Estimates for ideal, clean interfaces

1. Fm-3m Au(110) on Pnma ScAlO3(001): ML-estimated r2SCAN+rVV10 (remark: this method failed a lab check: work of separation) W_sep 1.01 J/m2
2. bcc K(110)/tetragonal CuGaS2(110) interface: ML-estimated r2SCAN+rVV10 (remark: this method failed a lab check: work of separation) W_sep 1.35 J/m2
3. tetragonal CoPt(100)/monoclinic SrNb2O6(010) interface: ML-estimated r2SCAN+rVV10 (remark: this method failed a lab check: work of separation) W_sep 1.43 J/m2
4. antifluorite Na2O(111)/rhombohedral Ba3As2O8(0001) interface: ML-estimated r2SCAN+rVV10 W_sep 0.66 J/m2